# Values estimated by a neural network for materials that may not exist (not calculations)

[ML-DFT-r2SCAN] Ag2W [#58], neutral vacancy on the W sublattice (V_W), W-rich limit: formation energy = 2.16 eV
[ML-DFT-r2SCAN] Zr3Ni4Si2 [P-62m]: predicted bandgap = 0.00 eV